Estimates for ideal, clean interfaces

According to ML-estimated r2SCAN+rVV10, cubic AlAs (110) covered by orthorhombic BaB2Se6 (001) has an interfacial work of separation of 0.3 J/m2.
At the ML-estimated r2SCAN+rVV10 level, hexagonal Dy (10-11) covered by orthorhombic YSi (010) shows an interfacial work of separation of 1.73 J/m2.
According to ML-estimated r2SCAN+rVV10, cubic FeS2 (100) covered by orthorhombic SiS2 (110) has an interfacial work of separation of 0.33 J/m2.
According to ML-estimated r2SCAN+rVV10, cubic LiBr (100) covered by tetragonal Rb2HgO2 (001) has an interfacial work of separation of 0.23 J/m2.
At the ML-estimated r2SCAN+rVV10 level, cubic TaC (100) covered by face-centered cubic Th (110) shows an interfacial work of separation of 2.28 J/m2.
According to ML-estimated r2SCAN+rVV10, Im-3m Na(110) on P-6m2 ZrTe(10-11) has an interfacial work of separation of 0.82 J/m2.
According to ML-estimated r2SCAN+rVV10, Pm-3m MgPd(100) on Pnma Sb2S3(100) (remark: this method failed a lab check: work of separation) has an interfacial work of separation of 1.51 J/m2.
According to ML-estimated r2SCAN+rVV10, cubic PbTiO3 (100) covered by SnSe (010) (Cmcm) has an interfacial work of separation of 0.51 J/m2.
According to ML-estimated r2SCAN+rVV10, D8m W5Si3 (101) covered by β-Ta2N (10-10) has an interfacial work of separation of 5.02 J/m2.
According to ML-estimated r2SCAN+rVV10, α-Tl (0001) covered by 3C-Ag (100) has an interfacial work of separation of 1.51 J/m2.
According to ML-estimated r2SCAN+rVV10, trigonal Mg4Ta2O9 (0001) covered by hexagonal Pt2Si3 (0001) (remark: this method failed a lab check: work of separation) has an interfacial work of separation of 1 J/m2.
At the ML-estimated r2SCAN+rVV10 level, Pm-3m ScPd3(111) on P63/mmc Nb2AlC(0001) shows an interfacial work of separation of 4.44 J/m2.
According to ML-estimated r2SCAN+rVV10, orthorhombic P (010) covered by orthorhombic perovskite YScO3 (100) has an interfacial work of separation of 0.46 J/m2.
According to ML-estimated r2SCAN+rVV10, tetragonal MnF2 (101) covered by orthorhombic Li2PdO2 (011) has an interfacial work of separation of 0.87 J/m2.
According to ML-estimated r2SCAN+rVV10, cubic LaRu2 (110) covered by full-Heusler Co2FeAl (110) has an interfacial work of separation of 3.64 J/m2.
At the ML-estimated r2SCAN+rVV10 level, tetragonal TlAlF4 (001) covered by γ-Ni (111) (remark: this method failed a lab check: work of separation) shows an interfacial work of separation of 0.61 J/m2.
According to ML-estimated r2SCAN+rVV10, cubic PbSe (111) covered by face-centered cubic Pt (110) (remark: this method failed a lab check: work of separation) has an interfacial work of separation of 1.74 J/m2.
According to ML-estimated r2SCAN+rVV10, Pnma Ir2Si(001) on Cmcm LaRh(010) has an interfacial work of separation of 3.24 J/m2.
At the ML-estimated r2SCAN+rVV10 level, FeB-type TiB (101) covered by tetragonal Mo2N (001) shows an interfacial work of separation of 4.29 J/m2.
According to ML-estimated r2SCAN+rVV10, Im-3m Li(100) on Pa-3 PtP2(100) (remark: this method failed a lab check: work of separation) has an interfacial work of separation of 2.52 J/m2.
At the ML-estimated r2SCAN+rVV10 level, rhombohedral RbNdO2 (0001) covered by orthorhombic SrSn (001) (remark: this method failed a lab check: work of separation) shows an interfacial work of separation of 0.3 J/m2.
At the ML-estimated r2SCAN+rVV10 level, full-Heusler Co2FeSi (110) covered by Co2Si-type Ni2Ge (101) shows an interfacial work of separation of 3.67 J/m2.
According to ML-estimated r2SCAN+rVV10, tetragonal Ni2B (101) covered by hexagonal Mg (10-11) has an interfacial work of separation of 2.98 J/m2.
According to ML-estimated r2SCAN+rVV10, P-3m1 Ta2C(01-11) on R-3m PtCoO2(01-12) has an interfacial work of separation of 3.34 J/m2.
According to ML-estimated r2SCAN+rVV10, cubic Ag2O (110) covered by rhombohedral NiS (02-21) (remark: this method failed a lab check: work of separation) has an interfacial work of separation of 1.34 J/m2.
According to ML-estimated r2SCAN+rVV10, the interface between Ti (0001) and lithium niobate-type LiNbO3 (11−20) (remark: this method failed a lab check: a work of adhesion's change between two substrates) has an interfacial work of separation of 3.55 J/m2.
According to ML-estimated r2SCAN+rVV10, body-centered cubic Ta (100) covered by cubic ScAs (100) has an interfacial work of separation of 2.67 J/m2.
According to ML-estimated r2SCAN+rVV10, cubic ZnS (110) covered by tetragonal W2B (001) (remark: this method failed a lab check: work of separation) has an interfacial work of separation of 2.5 J/m2.
According to ML-estimated r2SCAN+rVV10, cubic BaSnO3 (100) covered by orthorhombic LaRh (010) (remark: this method failed a lab check: work of separation) has an interfacial work of separation of 3.44 J/m2.
According to ML-estimated r2SCAN+rVV10, α-Co2Si (100) covered by face-centered cubic Th (100) has an interfacial work of separation of 4.74 J/m2.
According to ML-estimated r2SCAN+rVV10, hexagonal Nb5N6 (0001) covered by cubic HfRu (111) has an interfacial work of separation of 3.55 J/m2.
According to ML-estimated r2SCAN+rVV10, orthorhombic Au2O3 (100) covered by monoclinic BiS2 (10-1) has an interfacial work of separation of 1.9 J/m2.